compound, symmetry, theory, conduction-band effective mass [mₑ]
Sr₄As₂Te, P2₁3, ML-r2SCAN+rVV10, 0.8
C13H10O3, P-1, ML-r2SCAN+rVV10, 6
Sr₄NBr₅, C2/m, ML-r2SCAN+rVV10, 0.5
LaYH2Pb4Br6Cl6, C2/m, ML-r2SCAN+rVV10, 1.1
CsKBaCaO₃, C2/c, ML-r²SCAN, 0.5
Cu2As(NO4)2(OH)2·4H2O, P21/c, ML-r²SCAN, 21
Cd2H20C15S6N15O6, P-1, ML-r2SCAN+rVV10, 14
Na₂MgSiSe₄, C2, ML-r²SCAN, 0.4
Na2HgGeSe3S, Cm, ML-r2SCAN+rVV10, 0.26
FrMnW₂O₈, C222, ML-r2SCAN+U, 9
La2Ga4Te13, P21/m, "ML-r2SCAN, over all directions", 0.5
LiYOS, P4/nmm, ML-r²SCAN, 0.7
CuGa₃P₂Se₂, P4̄m2, ML-r²SCAN, 0.13
lithium metaborate, R3̄c, ML-r²SCAN, 0.7
In6Sn4Ge5Se8S12, P-1, ML-r²SCAN, 0.5
KMnTiCl6, C2/c, ML-r2SCAN+U+rVV10, 17
Bi3O4F, C2/c, ML-r²SCAN, 0.7
NaSr2Cr2F11, I4/mmm, ML-r2SCAN+U, 4
Zn3InAlO6, R3m, ML-r²SCAN, 0.3
AgCuMgF₆, Cc, ML-r²SCAN, 8
FeMoS₄, Cmm2, ML-r2SCAN+rVV10, 1.6
Sb2ZnSnSe5, Cmc21, ML-r2SCAN+rVV10, 0.3
Li₃Ga₂BTe₂S₄, I4̄2d, ML-r²SCAN, 0.6
Hg₆CdP₄Br₆, Pa3̄, ML-r2SCAN+rVV10, 0.8